Estimates, from a fitted model

For each compound: ML-estimated band gap [eV]; ML-estimated Debye temperature θ_D [K]; ML-estimated formation enthalpy [eV/atom]
germanium monoxide = 2.0, 380, -1.4
KPbBa0.9Sr0.1O3F = 2.5, 266, -2.2
Ho1 Ir1 O6 Sr3 = 2.5, 382, -2.8
Pr1 Rb1 Se4 Si1 = 2.7, 179, -1.5
Cs2SnBr4.87Cl1.13 = 3.3, 116, -1.6
Cd0.7Cu0.3O = 1.6, 326, -1.1
InBi0.58Ga0.42Se3 = 1.3, 180, -0.55
ZnPbSeF = 1.5, 183, -1.3
LiBi3(BrO2)2 = 3.0, 201, -1.4
Na0.5GePb1.4875Bi0.2625S4 = 1.7, 198, -0.56
Ba2 Mg1 O6 Sc2 = 5.1, 433, -3.5
Br1 Mo1 Na3 O4 = 4.5, 287, -2.1
Ba1 Cr2 S4 = 1.5, 303, -1.4
Ag3 K1 S2 = 1.3, 190, -0.50
Ca3 O16 Se4 V2 = 2.9, 364, -2.0
Ca3 Cu1 Nb6 O20 Sr1 = 2.7, 469, -3.0
Li0.8Pt0.2B3 = 1.7, 835, -0.32
I1 N3 Nd2 Ti1 = 1.5, 315, -1.7
K2Gd2Sb2S9 = 2.0, 217, -1.2
thallium(III) chloride [C2/m] = 3.5, 123, -0.8
Se0.7Te0.3F6 [Im-3m] = 5.7, 162, -1.7
Gd1 Na1 Te2 = 2.1, 186, -1.5
BiRuSe0.75S0.25 = 0.32, 290, -0.27
Cs1 Cu1 S3 Ta1 = 1.4, 197, -1.1